These calculated values have been blurred a little, so none is exact

According to approximate HSE06 hybrid DFT, C on N's site next to F on N's site in wurtzite GaN (space group P63mc) has a binding energy (E_F = E_v + E_g/2, positive if bound) of 0.92 eV.
At the approximate HSE06 hybrid DFT level, C_O-C_O in hafnium oxide (space group Pca21, no. 29) (remark: the host may rearrange around C_O–C_O(+6); C_O–C_O(+6) may not be converged; a level of C_O–C_O may be missing) shows a binding energy (C_O^••• + C_O^••• -> (C_O-C_O)^••••••, positive if bound) of 1.77 eV.
According to approximate HSE06 hybrid DFT, In on Si's site next to interstitial Fe in diamond cubic Si (space group Fd-3m) has a binding energy (p-type limit, E_F = E_v, positive if bound) of 0.55 eV.
According to approximate HSE06 hybrid DFT, K_i-C_O in alpha-quartz silica (space group P3221, no. 154) has a binding energy (C_O^× + K_i^• -> (C_O-K_i)^•, positive if bound) of 0.76 eV.